an ML model of the study of adsorption in HSE06+D4 (starting from r2SCAN's structures) gives the (130) facet of titanium niobium oxide (Ti₂NbO₃) (Immm, No. 71) a hydrogen adsorption energy E_ads at the HSE06-D4 level of -0.80 eV.